Estimated by a model fitted to DFT

We ran surrogate HSE06 on Sn in place of one Zn atom next to an In vacancy in InGaZnO4 (space group P2/m) (an ordered alloy) and found that its pair binding energy at total charge +2 is 0.38 eV.
We ran ML-predicted HSE06 on a Mn atom occupying a Hf site next to an O_i interstitial in Hf0.5Zr0.5O2 in hafnia's polar orthorhombic form, with Hf and Zr in alternate (001) planes and found that its equilibrium binding energy at the host's own trapped hole's level is -0.12 eV.